# ML estimates for known or invented materials (not simulated directly)

Q: What does ML-r2SCAN give for Na14Si4O15 (P-1) (at 300 K)?
A: The isotopically pure lattice thermal conductivity is 2.0 W/(m K).

Q: What does ML-r2SCAN+rVV10 give for Ni(OCN)2 (Pc) (at 300 kelvin)?
A: The isotopically pure lattice thermal conductivity is 9 W/(m K).

Task: estimate the ML-r2SCAN+rVV10 result for Li5In5Te5Se2S3 (P-3).
Answer: mean lattice thermal conductivity with one isotope of each element at 300 K by the Boltzmann equation in r2SCAN 2.6 W/(m K)

Task: estimate the ML-r2SCAN result for BaS4O13 (C2/c) (at 300 kelvin).
Answer: isotopically pure lattice thermal conductivity 0.8 W/(m K)

Task: estimate the ML-r2SCAN result for K3HfGaB4O11 (R32) (at 300 kelvin).
Answer: isotopically pure lattice thermal conductivity 1.8 W/(m K)

Q: What does ML-r2SCAN give for BaCd2In2F12 (P61)?
A: The mean lattice thermal conductivity with one isotope of each element at 300 K by the Boltzmann equation in r2SCAN is 1.3 W/(m K).

Q: What does ML-r2SCAN give for Li3As3P4O18 (P-3m1)?
A: The mean lattice thermal conductivity with one isotope of each element at 300 K by the Boltzmann equation in r2SCAN is 4 W/(m K).

Task: estimate the ML-r2SCAN+rVV10 result for K2SnCaTe4 (P21/c) (temperature: 300).
Answer: mean lattice thermal conductivity with one isotope of each element at 300 K by the Boltzmann equation in r2SCAN 0.5 W/(m K)

Q: What does ML-r2SCAN+rVV10 give for Sc2Ni2GeTe (P-4m2) (temperature: 300)?
A: The mean lattice thermal conductivity with one isotope of each element at 300 K by the Boltzmann equation in r2SCAN is 12 W/(m K).

Task: estimate the ML-r2SCAN result for CaCdSi2N4 (I-4) (at 300 kelvin).
Answer: isotopically pure lattice thermal conductivity 11 W/(m K)

Task: estimate the ML-r2SCAN result for LaO(OH) (Pmn21) (at 300 kelvin).
Answer: isotopically pure lattice thermal conductivity 5 W/(m K)

Q: What does ML-r2SCAN+rVV10 give for Sc2SiTe5 (P1) (at 300 kelvin)?
A: The isotopically pure lattice thermal conductivity is 2.0 W/(m K).

Task: estimate the ML-r2SCAN result for KDySe2 (R-3m).
Answer: mean lattice thermal conductivity with one isotope of each element at 300 K by the Boltzmann equation in r2SCAN 4 W/(m K)

Task: estimate the ML-r2SCAN result for Y2IrO6 (P21/c) (at 300 K).
Answer: isotopically pure lattice thermal conductivity 4 W/(m K)

Task: estimate the ML-r2SCAN result for Ra2SiSb4 (I-42d) (at 300 kelvin).
Answer: isotopically pure lattice thermal conductivity 0.6 W/(m K)

Task: estimate the ML-r2SCAN result for BaCa2As2 (P-3m1).
Answer: mean lattice thermal conductivity with one isotope of each element at 300 K by the Boltzmann equation in r2SCAN 4 W/(m K)

Q: What does ML-r2SCAN give for Cu2Ga2SeS3 (C2) (at 300 kelvin)?
A: The isotopically pure lattice thermal conductivity is 9 W/(m K).

Q: What does ML-r2SCAN give for CsTbZr2N4 (Cm) (temperature: 300)?
A: The mean lattice thermal conductivity with one isotope of each element at 300 K by the Boltzmann equation in r2SCAN is 7 W/(m K).

Q: What does ML-r2SCAN give for Th2N2Se (I4/mmm) (at 300 K)?
A: The isotopically pure lattice thermal conductivity is 12 W/(m K).

Q: What does ML-r2SCAN+rVV10 give for CuInSnTe4 (C2)?
A: The mean lattice thermal conductivity with one isotope of each element at 300 K by the Boltzmann equation in r2SCAN is 3.2 W/(m K).

Task: estimate the ML-r2SCAN result for Cs2K3Mo3S2O10 (P63/mmc) (temperature: 300).
Answer: mean lattice thermal conductivity with one isotope of each element at 300 K by the Boltzmann equation in r2SCAN 0.6 W/(m K)

Q: What does ML-r2SCAN+rVV10 give for TiNF (Pmmn) (at 300 kelvin)?
A: The isotopically pure lattice thermal conductivity is 12 W/(m K).

Task: estimate the ML-r2SCAN result for MgTa2O6 (Pm-3) (temperature: 300).
Answer: mean lattice thermal conductivity with one isotope of each element at 300 K by the Boltzmann equation in r2SCAN 5 W/(m K)

Q: What does ML-r2SCAN+rVV10 give for Hg2SeS4 (C2)?
A: The mean lattice thermal conductivity with one isotope of each element at 300 K by the Boltzmann equation in r2SCAN is 0.9 W/(m K).

Task: estimate the ML-r2SCAN result for double perovskite Ba2InNbO6.
Answer: mean lattice thermal conductivity with one isotope of each element at 300 K by the Boltzmann equation in r2SCAN 6 W/(m K)

Task: estimate the ML-r2SCAN+U result for Ca3Cr2Hf3O12 (Ia-3d) (at 300 kelvin).
Answer: isotopically pure lattice thermal conductivity 3.0 W/(m K)

Q: What does ML-r2SCAN give for SrZr(GaO3)2 (R-3)?
A: The mean lattice thermal conductivity with one isotope of each element at 300 K by the Boltzmann equation in r2SCAN is 5 W/(m K).

Q: What does ML-r2SCAN give for MgBe2S3 (Cc) (at 300 K)?
A: The isotopically pure lattice thermal conductivity is 22 W/(m K).

Task: estimate the ML-r2SCAN result for H9C10N2O4F (P-1).
Answer: mean lattice thermal conductivity with one isotope of each element at 300 K by the Boltzmann equation in r2SCAN 1.6 W/(m K)

Task: estimate the ML-r2SCAN result for NaZnF3 (Cmcm) (at 300 kelvin).
Answer: isotopically pure lattice thermal conductivity 2.8 W/(m K)

Q: What does ML-r2SCAN+rVV10 give for AlIn2GaSnTe4 (Pnn2)?
A: The mean lattice thermal conductivity with one isotope of each element at 300 K by the Boltzmann equation in r2SCAN is 3.0 W/(m K).

Task: estimate the ML-r2SCAN+U result for Li3AlCrO5 (Pna21) (at 300 K).
Answer: isotopically pure lattice thermal conductivity 12 W/(m K)